| compound | space group | theory | result |
|---|---|---|---|
| Y2FeC2 | C2/m | ML-r2SCAN | density of states at the Fermi level 0.323 per eV per atom |
| monoclinic CuCa<sub>6</sub>La<sub>2</sub>V<sub>3</sub>S<sub>16</sub> | Cm | ML-r2SCAN+U | maximum magnetic moment on an individual atom 1.27 μB |